Estimates, from a fitted model

For each compound: ML-estimated fundamental gap [electron-volts]; ML-estimated point of fusion [K]; ML-estimated static dielectric constant; ML-estimated Debye θ [K]; ML-estimated coefficient of thermal conductivity [W/(m K)]
YP₁.₂As₁.₈O₉, 5.47 1254 8.1 431 3.96
GaSb₀.₉₈P₀.₀₂, 0.69 956 15.8 272 16.5
Zr₀.₆₄Ti₀.₃₆S₃, 1.49 1414 11.7 310 3.37
NaBa₂(VO₃)₅, 2.76 1210 10.8 332 1.64
K₁.₇Rb₀.₃B₂Se₇, 2.43 717 8.2 170 0.99
NiS₀.₁₅O₀.₈₅, 2.66 1911 12.8 518 11.0
GaAgHg₃S₅, 1.65 1053 16.0 180 0.449
InSI (indium sulfide iodide), 2.64 939 10.1 149 1.25
Li3Nd2Al3O9, 5.96 1703 15.8 588 3.09
RbNd₀.₃Ce₀.₇Se₂, 2.25 1599 10.7 195 1.17
Ga₀.₈In₀.₂Se, 1.87 1106 10.4 202 5.5
ZnW₀.₃₃Mo₀.₆₇O₄ (P2/c, no. 13), 3.15 1394 17.7 379 2.58
CaZn₄O₅, 3.50 1931 9.4 398 6.7
Na₂PtI₆, 1.30 666 8.2 115 0.77
ordered KSe₀.₅S₁.₅, 2.27 613 7.3 194 0.88
Ag₂Al₂SeO₃ (C2, no. 5), 2.40 1499 9.4 294 1.13